Learned estimates of DFT results (not calculations).

With ML-r²SCAN, we obtain for a stack with a mixed oxide of strontium (75%) and neodymium (25%) between amorphous SiO2 and amorphous HfO2 (remark: a learned potential made the glass; this method failed a lab check; the HfO2 is largely crystalline) a change in threshold voltage of -1.045 V.
Calculations on the Ti impurity in HCP Co at T = 800 K with ML-r²SCAN yield a GB segregation free energy of -0.31 eV.